ordered Y3PTe0.5S1.5 (space group C2/m), (001) facet
functional: ML-r2SCAN
electron work function: 3.86 eV